At the ML-r2SCAN level, Li5Ce2NdAgS7 [P-4m2, No. 115] shows a formation energy of -1.80 eV per atom.
According to ML-r2SCAN, La2BeReN4 [P21/m] has a formation energy of -1.16 eV per atom.
At the ML-r2SCAN level, La5Nb4Ge4 [I4/m] shows a formation energy of -0.55 eV per atom.
At the ML-r2SCAN level, Sr2PdCu6Si [R-3m, No. 166] shows a formation energy of -0.19 eV per atom.
According to ML-HSE06+D3, Ga3SeTe2 [C2/m, No. 12] has a formation energy of -0.46 eV per atom.
According to ML-r2SCANh, LiLu2CuSe4 [Pmc21, No. 26] has a formation energy of -1.70 eV per atom.
At the ML-r2SCAN+rVV10 level, LiCu2Bi8Sb [P-3m1, No. 164] shows a formation energy of 0.02 eV per atom.
According to ML-r2SCAN+rVV10, BaSc15S16 [P-3m1, No. 164] has a formation energy of -2.18 eV per atom.